Rough figures, taken from calculations and perturbed at random.

The approximate r²SCAN data give the (5+/3+) defect level above the top of the valence band for a N atom occupying an O lattice site paired with a Hf atom occupying an In lattice site in c-In2O3 (remark: Hf_In–N_O(+5) has rearranged away from the named sites; Hf_In–N_O(+5) may not be converged; Hf_In–N_O(+3) has rearranged away from the named sites) as -0.25 eV.
The entry for Ga for Si in plane 3 (site 2, with 4 Si as neighbours) at a contact of amorphous Ti0.50Si0.50 on Si, sample 1 records the approximate r2SCAN (Ansatz, unrelaxed) segregation energy E_seg from the bulk as -0.44 eV.
The approximate r²SCAN functional places the upper bound on the 3D migration barrier for migration of the Ga interstitial in diamond-cubic C (q=+1) at about 3.5 eV.
The approximate HSE06+SOC functional places the CBO (second layer relative to the first layer) for the InxGa1−xN (x = 0.0625)/InxGa1−xN (x = 0.25) heterojunction on a (0001) In0.0625Ga0.9375N substrate at -0.17 eV.
We report the approximate HSE06 binding energy (neutral defects, energy cost of separating the pair) for a vacancy on the Zn sublattice paired with an Al atom occupying a Zn lattice site in ZnTe as about 2.42 eV.
Our approximate r2SCAN+rVV10 with HSE06 band edges estimate of the electron injection barrier for a Sn(100) coating on HfSiO4(101) is 3.4 eV.
For a H interstitial paired with an Al atom occupying a Si lattice site in beta-Si3N4 (P6_3/m), the binding energy (Al_{Si}⁻ + H_{i}⁺ → (Al_{Si}-H_{i})⁰, energy cost of separating the pair) expected from approximate r²SCAN is about 0.8 eV.
The table lists the approximate HSE06 metastable (3+/2+) defect level above the top of the valence band for a vacancy of O next to a vacancy of O in α-quartz SiO2 (P3221) (remark: v_O–v_O(+2) may not be converged) as 1.57 eV.
The approximate HSE06 prediction for the binding energy (neutral defects, energy cost of separating the pair) of a Nb atom occupying a Sn lattice site paired with a Ga atom occupying a Sn lattice site in tetragonal rutile SnO2 is about 3.07 eV.
Our approximate r²SCAN estimate of the unrelaxed W_sep for a crystalline TaAlC2/amorphous HfSiO4 stack, with 7 O/nm² at the interface (remark: a learned potential made the glass) is about 1.2 J m-2.
What does approximate r2SCAN+rVV10 with HSE06 band edges give for the electron injection barrier of the Co2MnAl(111) (Fm-3m)/ThO2(111) (Fm-3m) interface (remark: this method failed a lab check: a barrier's change between two metals on one substrate)? about 2.19 eV.
Estimated CBO (top layer relative to the bottom layer) for the GaS/SnS vdW heterojunction (approximate r2SCAN+rVV10 with HSE06 band edges): -0.26 eV.
